Formula & Method & Remark & Electron barrier [eV] \\
\hline
Pt5Ga3 on AlGaN2(10-10) & ML-r2SCAN with HSE06 band edges & this method failed a lab check & 2.0 \\
Y2C on H-terminated diamond(001) & ML-r2SCAN with HSE06 band edges & this method failed a lab check & 3.5 \\